RaTiAs2 [R-3m] / ML-r²SCAN+rVV10 / compression modulus: 66 GPa
Ba3CrNi6Ge6Au22 [P4/mmm] / ML-r²SCAN / compression modulus: 105 GPa